Machine-learned estimates follow: all values approximate what the named method would give, and none is a calculation or measurement. Some random noise has been added.

The ML-HSE06 hybrid DFT number for the binding energy E_b (neutral defects, energy cost of separating the pair) of the Cl_Si-Mo_Si complex in Si is 2.0 eV.
Result for the Fe–Sn complex (Fe_Si–Sn_Si) in diamond cubic silicon (Fd-3m), ML-HSE06 hybrid DFT level, pair binding energy (energy cost of separating the pair) for neutral pair from neutral constituents: 0.0 eV.
For reference, the ML-HSE06 hybrid DFT incremental binding energy (separate cluster and interstitial minus the combined complex, all neutral) for a vacant site bordered by three Be in substitutional positions in Si-I with an interstitial Mo atom attached is about 2.90 eV.
If you need the interstitial trapping energy (energy before capture minus energy after, neutral charge states throughout) for one Cu atom in an interstitial position bound to a dopant-vacancy complex of composition B2V in diamond cubic Si, ML-HSE06 hybrid DFT gives 3.4 eV.
For reference, the ML-HSE06 hybrid DFT total neutral-cluster binding energy for a vacancy with two B and one Te on neighbouring lattice sites in diamond cubic Si (Fd-3m) is 4.90 eV.
For Al on Ge's site next to Sn on Ge's site in diamond-cubic Ge (Fd-3m), the complex binding energy for neutral defects (energy cost of separating the pair) at the ML-HSE06 hybrid DFT level of theory is about 0.07 eV.
The short answer is that the ML-HSE06 hybrid DFT binding energy (positive if they attract) (between neutral defects) for a pair made of a substitutional F dopant and a substitutional Pd dopant in diamond-cubic germanium (#227) is about 2.0 eV.
Turning to the Ca(Ge)-Vac(Si) complex in zinc-blende SiGe (ordered alloy), the ML-HSE06 hybrid DFT complex binding energy (isolated defects minus complex) for neutral pair from neutral constituents amounts to 3.6 eV.
With the ML-HSE06 hybrid DFT functional, the binding energy (positive if they attract) (between neutral defects) for Fe on Ge's site next to S on Si's site in zinc-blende SiGe (F-43m, an ordered alloy) works out to 2.51 eV.
Q: What is the ML-HSE06 hybrid DFT attachment energy (one extra neutral interstitial joining a neutral cluster, positive if bound) for B at an interstitial site attached to the dopant-decorated vacancy SV in diamond-cubic Ge (Fd-3m)? A: 4.1 eV.
What does ML-HSE06 hybrid DFT give for the association energy for neutral pair from neutral constituents (isolated defects minus complex) of a complex of Si-site Re and Ge-site Zn in zinc-blende Si0.5Ge0.5 (F-43m, modeled as an ordered alloy)? about 0.3 eV.
We report the ML-HSE06 hybrid DFT binding energy (positive if they attract) (between neutral defects) for P(Si)-Al(Ge) in zinc-blende Si₀.₅Ge₀.₅ (an ordered alloy) as 2.1 eV.
As for one O atom in an interstitial position held at a single C3V defect in diamond-cubic Ge (remark: all defects neutral), the binding energy of the added interstitial with ML-HSE06 hybrid DFT comes out at 1.8 eV.
